# Values estimated by a neural network for possibly hypothetical materials (not calculations)

Within ML-r2SCAN+U, Cr$_{8}$HfMo$_{7}$F$_{48}$ (R-3) is found to have a predicted E$_{g}$ of 1.5 eV.
Pa-3 PdSb2(100) on R-3m CdCN2(01-12) was studied in ML-r2SCAN+rVV10 with HSE06 band edges (remark: this method failed a lab check), where its n-type Schottky barrier height equals 2.5 eV.
K$_{2}$AgEuF$_{6}$ (Fm-3m) was studied in ML-HSE, where its predicted E$_{g}$ equals 2.6 eV.
Within ML-r²SCAN, the (103) facet of K$_{2}$CuF$_{5}$ (P4/mmm) is found to have a surface energy per unit area of 0.3 J/m2.
Fm-3m MgO(100)/F-43m HfPdSn(100) was studied in ML-r2SCAN+rVV10 with HSE06 band edges, where its valence band step from HfPdSn to MgO equals -2.9 eV.
Ti3V2Mo3C8 (P63/mmc) was studied in ML-r²SCAN, where its predicted E$_{g}$ equals 0.0 eV.
N on O's site in SrO2 (C2/c) was studied in ML-r2SCAN with HSE06 band edges (remark: further charges may be stable), where its trap level E$_{t}$ − E$_{v}$ (0/+1) equals 1.4 eV.
monolayer PtTe2 on Pt3Sn(111) was studied in ML-r2SCAN+rVV10, where its unrelaxed separation energy per unit area equals 1.4 J/m2.
Within ML-r2SCAN with hybrid band edges, amorphous Lu0.6Zr0.4O1.7 on GaN (remark: a learned potential made the glass; this method failed a lab check) is found to have a conduction band offset (barrier for electrons) of 1.5 eV.
ordered In$_{0.5}$Ga$_{1.5}$O$_{3}$ (R-3) was studied in ML-HSE, where its predicted E$_{g}$ equals 3.8 eV.
Within ML-r2SCAN+rVV10, In–Lu–Ga–W–O glass (25.1 at.% In, 8.5 at.% Lu, 2.7 at.% Ga, 2.3 at.% W and 61.4 at.% O) (remark: a learned potential made the glass) is found to have a formation energy per atom of -2.2 eV/atom.
NdBi$_{2}$TiTaO$_{9}$ (P2$_{1}$) was studied in ML-r²SCAN, where its E$_{form}$ equals -2.7 eV/atom.
GaGeTeSe glass (atomic ratio Ga:Ge:Te:Se = 16:31:27:26) was studied in ML-r²SCAN (remark: a learned potential made the glass), where its low-frequency dielectric constant equals 21.
The (101) facet of Ga$_{2}$AlAsO$_{3}$ (Cm) was studied in ML-r²SCAN, where its valence band maximum below the vacuum level equals 5.7 eV.
Within ML-vdW-DF-cx, PtSeI (Pmmn) is found to have a predicted E$_{g}$ of 0.0 eV.
the Ba$_{0.5}$Pb$_{0.5}$Zr$_{0.5}$Sn$_{0.5}$O$_{3}$/LaLuO$_{3}$ heterojunction, (001) orientation, at the in-plane lattice constant of LaScO$_{3}$ was studied in an ML model of a dielectric-dependent hybrid with spin–orbit coupling (remark: this method failed a lab check), where its valence band step from LaLuO$_{3}$ to Ba$_{0.5}$Pb$_{0.5}$Zr$_{0.5}$Sn$_{0.5}$O$_{3}$ equals -0.3 eV.